crystal	symmetry	system	theory	remark	result
Zn3Cu on a-ZrO2, with 7 interfacial O atoms per nm²	-	-	ML-r²SCAN	a learned potential made the glass	W_sep (unrelaxed) 3.49 J/m2
Bi(0001)/MoSi2N4 monolayer contact	-	-	ML-r2SCAN+rVV10	-	Wad (unrelaxed) 0.24 J/m2
hexagonal Mg3BO3As	P6_3/mmc, No. 194	Fe_Mg center	ML-HSE	further charges may be stable	acceptor level (0/−1) above Ev 2.78 eV
trigonal Os5Ge	P-3m1, No. 164	(11-20)-oriented surface	ML-r²SCAN	-	specific surface energy 2.43 J/m2
tetragonal Cd3As2S8	P-4n2, No. 118	-	ML-HSE06+D3	-	estimated band gap 2.82 eV
InGaAs2(001)–V3B2 interface	-	-	ML-r²SCAN	-	areal energy density of the interface 1.35 J/m2
melt-quenched amorphous Si–Ca–Y–O–N (23.6 at.% Si, 11.6 at.% Ca, 7.7 at.% Y, 30.2 at.% O and 26.8 at.% N)	-	-	ML-r2SCAN+rVV10	a learned potential made the glass	ΔEf -2.37 eV/atom
rhombohedral InSbO3	R-3c, No. 167	(10-14)-oriented surface	ML-r2SCAN+rVV10	-	ionization energy 5.59 eV
SnWO4(010) contacted by LaSb(100)	-	-	ML-r2SCAN+rVV10 with HSE06 band edges	this method failed a lab check	n-SBH 0.20 eV
tetragonal Ba3O5	I4/mmm, No. 139	evaluated at temperature T = 300 K	ML-r²SCAN	-	isotope-pure lattice thermal conductivity (LTC) 1.70 W/mK
monoclinic LaCuOS	Cc, No. 9	O_La center	ML-r2SCAN with HSE06 band edges	further charges may be stable	acceptor level (0/−1) above Ev 0.41 eV
c-BN(001)–Au2Bi interface	-	-	ML-r2SCAN with HSE06 band edges	this method failed a lab check	n-SBH 3.22 eV
Cd(0001) on Na2O(110) (antifluorite structure)	-	-	ML-r2SCAN+rVV10	this method failed a lab check	work of separation (WoS) 0.85 J/m2
monoclinic Ga2InS3	C2/m, No. 12	V_S center	ML-DD-RSH-CAM	further charges may be stable	acceptor level (0/−1) above Ev 2.22 eV
monoclinic HfH2TeO6	Cm, No. 8	-	an ML model of an optimally tuned hybrid	-	estimated band gap 5.47 eV
melt-quenched amorphous Si–Ga–O–N (29.6 at.% Si, 5.2 at.% Ga, 61.2 at.% O and 3.9 at.% N)	-	-	ML-r2SCAN with HSE06's shift	a learned potential made the glass; this method failed a lab check	estimated E_Tauc 5.67 eV